Estimates for ideal, clean interfaces

Pm-3m ThRh3(111)/P2_1/c MoO2(100)
functional: estimated r2SCAN+rVV10
work of interfacial separation: 2.15 J m⁻²

R-3m PdCoO2(01-12)/Pnma Ni2Si(001)
functional: estimated r2SCAN+rVV10
work of interfacial separation: 2.39 J m⁻²

Pm-3n V3Si(100) on P6422 TaSi2(10-11)
functional: estimated r2SCAN+rVV10
work of interfacial separation: 4.12 J m⁻²

SrHfO3(001) (orthorhombic perovskite structure) covered by Sr(001)
functional: estimated r2SCAN+rVV10
remark: this method failed a lab check: a work of adhesion's change between two substrates
work of separation (WoS): 0.98 J m⁻²

I41/amd Mo2N(001) on Fm-3m Rb2O(100)
functional: estimated r2SCAN+rVV10
remark: this method failed a lab check: work of separation
work of interfacial separation: 0.43 J m⁻²

Fm-3m CaO(100) on R-3m SrZrN2(10-14)
functional: estimated r2SCAN+rVV10
work of interfacial separation: 1.79 J m⁻²

Fd-3m YRh2(100)/P6_3/mmc WS2(0001)
functional: estimated r2SCAN+rVV10
remark: this method failed a lab check: work of separation
work of interfacial separation: 1.32 J m⁻²

Fm-3m Yb(100)/Pmmn Cu3Al(001)
functional: estimated r2SCAN+rVV10
work of interfacial separation: 2.38 J m⁻²